Surrogate-model predictions

| Crystal | Case | Method | Binding energy Eb (Fermi energy at the conduction band edge, positive if bound) [eV] |
|---|---|---|---|
| CuAu-I ordered In0.5Ga0.5As | Te_As–Li_Ga center, ordered alloy structure | ML-predicted HSE | 0.93 |